Rough figures, taken from calculations and perturbed at random.

The ΔE<sub>seg</sub> per defect obtained with approximate r2SCAN (Ansatz, on a learned potential's structure, grain ang: 15, mesh ang: 48, relaxed ang: 11) for the Σ11(332) boundary of rhodium with C solute in interstice 1 is 0.23 eV.
Next is the Σ11(113) boundary of rhodium with P solute in interstice 1, where approximate r2SCAN (Ansatz, on a learned potential's structure, grain ang: 18, mesh ang: 48, relaxed ang: 10) puts the ΔE<sub>seg</sub> per defect at -0.63 eV.
For the ΔE<sub>seg</sub> per defect of a Σ = 9 (114) grain boundary in Cu with solute S in interstitial void 1, approximate DFT-r2SCAN yields about -0.45 eV.
In approximate DFT-r2SCAN, the ΔE<sub>seg</sub> per defect associated with the H-doped Rh Σ3(111) grain boundary (interstitial site 1) is 0.29 eV.
Within the approximate r2SCAN (VASP, on a learned potential's structure, coarse mesh) approximation, the ΔE<sub>seg</sub> per defect for a (10-13) grain boundary in Ru with a vacancy at the expanded site takes the value -0.2 eV.
The entry for a (10-15) GB in Ru with interstitial C at site 3 and O substituting for Ru at the compressed site records the approximate r2SCAN (Ansatz, on a learned potential's structure, mesh ang: 32) ΔE<sub>seg</sub> per defect as -0.91 eV.
If approximate r2SCAN (Ansatz, on a learned potential's structure, mesh ang: 32) is used for a Σ5(310) Mo grain boundary with C at interstitial sites 1 and 2 (2-fold supercell), the resulting ΔE<sub>seg</sub> per defect is -1.77 eV.
The approximate r2SCAN (Ansatz, on a learned potential's structure, grain ang: 11, mesh ang: 32) prediction for the ΔE<sub>seg</sub> per defect of a Σ3(112) GB in W with Si segregated to the small-volume substitutional site is -0.3 eV.
Property: ΔE<sub>seg</sub> per defect; system: the C-doped Mo Σ13(320) grain boundary (configuration 2, dopants at both interstitial sites 1 and 2); approximate LDA (Quantum ESPRESSO, on a learned potential's structure) value: about -2.34 eV.
What does approximate DFT-r2SCAN give for the ΔE<sub>seg</sub> per defect of a (20-23) grain boundary in Ru with O in hole 1 and O in hole 3? about -1.98 eV.
[approximate r2SCAN (VASP, on a learned potential's structure, cutoff ev: 450, mesh ang: 32, semicore: True)] The ΔE<sub>seg</sub> per defect for a (11-22) grain boundary in Ru with O in hole 3 is -0.3 eV.
At the approximate DFT-r2SCAN level, the ΔE<sub>seg</sub> per defect for a Σ17(223) grain boundary in Ir with C in hole 3 and N for its roomy atom and P for its tight atom is about -1.34 eV.
